Estimates, from a fitted model

For each compound: ML-estimated lattice constant a [Å]; ML-estimated incompressibility [gigapascals]
BaCe$_2$S$_4$ (Fd$\bar{3}$m): 9.84 61
Zr$_2$Al$_{0.47}$Bi$_{0.53}$C (P6$_3$/mmc): 3.412 140
KSn$_7$ (R$\bar{3}$m): 11.59 36
K$_2$Zn$_3$As$_4$P$_{14}$ (P4/n): 8.81 28
HfIn$_2$Au$_2$ (I4/mmm): 5.481 110
Hf0.06Nb0.94B2 (P6/mmm): 3.130 290
CdAg$_2$GeTe$_4$ (I$\bar{4}$2m): 6.295 43
KBi$_2$Sb$_3$O$_{11}$ (Pn$\bar{3}$): 9.45 110
MgZn$_2$Hg$_2$Te$_5$ (I$\bar{4}$m2): 4.644 42
La$_4$Te$_6$O$_{19}$ (I23): 9.23 59
PtI2Cl2F6 (P4/mnc): 8.92 15
CsSb$_2$AuO$_5$ (P$\bar{4}$b2): 9.36 58
Ta3Cl8 (P-3m1): 6.39 25
Li0.4Mo0.4W0.6O3 (Im-3): 5.158 90
TlPb (Pm$\bar{3}$m): 3.760 33
CeCuTe (P-62m): 4.980 57